# ML estimates (not calculations)

When Sb₁₀H₂₄CdCl₂N₄O₂ [#2] is calculated with ML-r²SCAN and r²SCAN+rVV10, the highest polar longitudinal frequency is 3206 cm-1. When Ca8SnGe3S12 [R3m] is calculated with ML-DFT-r2SCAN, the highest polar longitudinal frequency is 352 cm-1. When ZnMo2Se7 [P21] is calculated with ML-DFT-r2SCAN, the highest polar longitudinal frequency is 343 cm-1. We ran ML-DFT-r2SCAN on CaTiZn₂Ge₂N₆ [#38] and found that its highest polar longitudinal frequency is 884 cm-1.